{"compound": "single-layer antimonene/Ir(100) interface", "method": "ML-r2SCAN+rVV10 with HSE06 band edges", "remark": "this method failed a lab check", "electron barrier [eV]": 1.0}
{"compound": "Cs6In2Sb3P", "space_group": "Cc", "method": "ML-HSE", "static permittivity": 12}
{"compound": "tetragonal PbBaTeIF", "space_group": "P4/nmm, #129", "method": "ML-r²SCAN", "mean electron mass [m_e]": 0.27}
{"compound": "a-Si0.57Ca0.29Al0.14O1.13N0.34", "method": "ML-r2SCAN+rVV10", "remark": "a learned potential made the glass", "density [g/cm³]": 2.8}
{"compound": "Zr2FeCoRh2Al2", "space_group": "P-4m2", "method": "ML-r²SCAN", "energy of formation [eV/atom]": -0.7}
{"compound": "Pnma Ca2Si(001) on Fm-3m PbSe(111)", "method": "ML-r2SCAN+rVV10", "remark": "this method failed a lab check", "work of separation [J/m²]": 1.4}
{"compound": "Cu2CdSiTeSe3", "space_group": "Cm", "system": "Cu migration by the interstitial mechanism, charge: 1, path: the easiest", "method": "ML-HSE06 on a learned potential's paths", "migration barrier [eV]": 0.2}
{"compound": "InAs0.75P0.25/InP heterojunction (substrate: InP0.9375Sb0.0625(110))", "method": "ML-HSE06 + SOC", "remark": "this method failed a lab check", "hole barrier from the first layer into the second [eV]": 0.5}
{"compound": "a-Se36Ge25Sb22Hf17", "method": "ML-r2SCAN+rVV10", "remark": "a learned potential made the glass", "density [g/cm³]": 6.5}
{"compound": "a-Te69Ge15Sb11S5", "method": "ML-HSE", "remark": "a learned potential made the glass", "estimated gap without tail states [eV]": 1.3}
{"compound": "tetragonal AgCeAsO(100)", "space_group": "P4/nmm, #129", "method": "ML-r²SCAN", "work function [eV]": 3.9}
{"compound": "H2MgGeO4", "space_group": "I-4", "system": "(100) surface", "method": "ML-r²SCAN", "surface energy [J/m2]": 0.9}
{"compound": "triclinic InFrSe2(021)", "space_group": "P-1, #2", "method": "ML-r²SCAN", "surface energy [J/m2]": 0.2}
{"compound": "amorphous La76Cu8Zr16 at 1.986 g/cm³", "method": "ML-r²SCAN", "remark": "a learned potential made the glass", "static dielectric constant": 17}
{"compound": "single-layer phosphorene/Co(0001) interface", "method": "ML-r2SCAN+rVV10", "unrelaxed work of separation [J/m²]": 3.3}
{"compound": "orthorhombic PaO2I", "space_group": "Cmcm, #63", "method": "ML-r2SCAN+rVV10", "estimated band gap [eV]": 1.7}
{"compound": "monoclinic TiGaI4", "space_group": "P2/m, #10", "method": "ML-r2SCAN+U+rVV10", "energy of formation [eV/atom]": -0.7}
{"compound": "a-La2O3-SiO2-ZrO2 (molar ratio 40.8:31:28.2)", "method": "ML-r2SCAN+rVV10", "remark": "a learned potential made the glass", "formation energy [eV/atom]": -3.6}
{"compound": "rhombohedral TiZnO3", "space_group": "R3c, #161", "system": "Ni_Zn center", "method": "ML-HSE", "remark": "further charges may be stable", "transition level above valence band (+1/0) [eV]": 1.0}
{"compound": "orthorhombic CsLi6B2O6F", "space_group": "Pnma, #62", "method": "ML-r²SCAN", "remark": "without LO-TO splitting", "top optical phonon [cm-1]": 1363}
{"compound": "Ti3Nb2Sn2Si", "space_group": "P63/mmc", "method": "ML-r²SCAN", "estimated band gap [eV]": 0.0}
{"compound": "triclinic AlCrB2O6(010)", "space_group": "P-1, #2", "method": "ML-r²SCAN", "ionization energy [eV]": 6.6}
{"compound": "Li4Ag2PoTe2", "space_group": "P-3m1", "method": "ML-r²SCAN", "estimated band gap [eV]": 1.1}
{"compound": "tetragonal Mn4VTa5", "space_group": "P4/mmm, #123", "method": "ML-r²SCAN", "remark": "without LO-TO splitting", "top optical phonon [cm-1]": 336}
{"compound": "amorphous As56Mg44 oxide", "method": "ML-HSE", "remark": "a learned potential made the glass", "estimated gap with tail states [eV]": 4.6}
{"compound": "single-layer PdS2/Cu(110) interface", "method": "ML-r2SCAN+rVV10", "unrelaxed work of separation [J/m²]": 1.3}
{"compound": "orthorhombic Ti3GeO8", "space_group": "C222, #21", "system": "Nb_Ti center", "method": "ML-r2SCAN with HSE06 band edges", "remark": "further charges may be stable", "transition level above valence band (0/-1) [eV]": 4.0}
{"compound": "tetragonal Ga47RuIn16", "space_group": "I4/mmm, #139", "method": "ML-r²SCAN", "bulk modulus [GPa]": 56}
{"compound": "monoclinic Al2MgTe4(10-1)", "space_group": "Pc, #7", "method": "ML-r2SCAN+rVV10", "surface energy [J/m2]": 0.5}
{"compound": "CaV3Ga2", "space_group": "Cmmm", "system": "(010) surface", "method": "an ML model of the study of adsorption in HSE06 (starting from r2SCAN's structures)", "adsorption energy of H by HSE06 [eV]": -0.5}
{"compound": "amorphous SiO2–HfO2 dielectric stack incorporating a layer of Lu–Sr–O with cation fractions of 50% Lu and 50% Sr", "method": "ML-r²SCAN", "remark": "a learned potential made the glass; this method failed a lab check; the HfO2 is largely crystalline", "threshold shift [V]": -0.75}
{"compound": "amorphous Al49Si45La6 oxide", "method": "an ML model of a learned potential", "density [g/cm³]": 2.8}